1. bilayer MnBi2Se4: ML-r²SCAN+rVV10 (remark: this method failed a lab check) work of separation 0.296 J/m²
2. VCl4 homobilayer: ML-r²SCAN+rVV10 (remark: this method failed a lab check) work of separation 0.195 J/m²
3. Hg2Sb2S5 homobilayer: ML-r²SCAN+rVV10 (remark: this method failed a lab check) work of separation 0.427 J/m²
4. BiS2 homobilayer: ML-r²SCAN+rVV10 (remark: this method failed a lab check) work of separation 0.374 J/m²
5. SnSiTe homobilayer: ML-r²SCAN+rVV10 (remark: this method failed a lab check) work of separation 0.329 J/m²
6. NiBi2S4 homobilayer: ML-r²SCAN+rVV10 (remark: this method failed a lab check) work of separation 0.380 J/m²
7. WS2 homobilayer: ML-r²SCAN+rVV10 (remark: this method failed a lab check) work of separation 0.344 J/m²
8. PdTaTe homobilayer: ML-r²SCAN+rVV10 (remark: this method failed a lab check) work of separation 0.404 J/m²